Compound	Space group	Case	Theory	Remark	Result
CdCl$_2$(0001)/Ta$_2$B(101) interface, lattice match 3	-	-	ML-r²SCAN+rVV10	this method failed a lab check	work of separation 1.02 J/m²
bilayer NbCrSe5	-	-	ML-r²SCAN+rVV10	this method failed a lab check	work of separation 0.411 J/m²
C6H3KLa2O4	Cc	-	ML-r²SCAN and r²SCAN+rVV10	-	electronic permittivity 3.58
Co$_6$PtCu(211) slab	Pm$\bar{3}$	-	ML-r2SCAN	-	surface energy 2.20 J/m²
FrMnAtO6	P312	(0001) surface, from the bulk band edges	ML-HSE06	-	ionization energy 5.50 eV
ordered Ba$_{0.5}$Ca$_{0.5}$CO$_3$	Pmc2$_1$	$\mathrm{v_{Ba}}$ center, under the most favorable growth conditions for the defect	ML-r²SCAN with HSE06 band edges	further charges may be stable	formation energy with Fermi level in mid gap -0.53 eV
HfSSe(001) slab	P2$_1$/m	-	ML-r²SCAN+D4	-	surface energy 0.12 J/m²
Nb3P3CO2	P-3m1	-	ML-PBEsol	-	shear modulus 76 GPa
NiAu$_2$O$_6$·4H$_2$O	C2/c	-	ML-r²SCAN+U and HSE06	-	static dielectric constant 5.57
Ba4Pt3Au	Pmm2	-	ML-r2SCAN	-	bulk modulus 42.9 GPa
Ba$_5$Co$_3$(20$\bar{1}$) slab	P1	-	ML-r2SCAN	-	work function 2.33 eV
K2NbS2F3	Pnma	-	ML-r2SCAN	-	electron effective mass 4.5 electron masses
Nb$_2$O$_5$(111)/SrMnO$_3$(100) heterojunction	-	-	ML-r²SCAN+rVV10 with HSE06 band edges	-	valence offset (film less substrate) -0.77 eV
RaSr2P2O8	P21/c	-	ML-r2SCAN	-	electron effective mass 0.47 electron masses
TaGeSi	C2/c	Ge–Si antisite pair, charge: 0	ML-r2SCAN	-	energy to exchange two nearby atoms 0.04 eV
MgGe$_2$Bi$_2$	C2/m	-	ML-r²SCAN+rVV10	-	plasma frequency 3.78 eV
BaLa$_2$PdPt$_2$	Cmcm	-	ML-r2SCAN	-	phonon-limited resistivity at 300 K 43.2 μΩ cm
Nb$_4$Ta$_2$AlSc(001) slab	Pmmm	-	ML-r2SCAN	-	surface energy 1.99 J/m²
CaTi$_2$Al$_6$Ga$_6$Rh$_{10}$	P4/mmm	-	ML-r²SCAN+D4	-	shear modulus 78 GPa
NdNiAl	P-62m	(11-21) surface	ML-RPBE	-	adsorption energy of OH by RPBE -1.59 eV
Sr$_3$AlP$_3$	Cmce	-	ML-r²SCAN+rVV10	without LO-TO splitting	highest zone-center phonon 423 cm⁻¹
P$_3$H$_{14}$C$_7$O$_7$	P4/mnc	-	ML-r2SCAN	-	mean lattice thermal conductivity with one isotope of each element at 300 K by the Boltzmann equation in r2SCAN 1.49 W/(m K)
C$_9$H$_{13}$Cl$_3$O	P$\bar{1}$	-	ML-r²SCAN+rVV10	-	electron effective mass 5.8 electron masses
a-Ge$_{35}$S$_{11}$Se$_{33}$Si$_{21}$	-	-	ML-r²SCAN+D3	a learned potential made the glass	estimated gap without tail states 1.50 eV